Predictions of a model fitted to DFT for real and hypothetical materials.

orthorhombic barium molybdate [Cmcm] was studied in ML-r2SCAN meta-GGA, where its m_h* along c equals 5 mₑ.
monoclinic Fr3SF8 [P21/c] was studied in ML-r2SCAN meta-GGA, where its m_h* along c equals 15 mₑ.
Within ML-r2SCAN+rVV10, Li5Ga5I12Cl8 [I-4] is found to have a m_h* along c of 6 mₑ.
trigonal CaAlSnH [P3m1] was studied in ML-r2SCAN meta-GGA, where its m_h* along c equals 0.8 mₑ.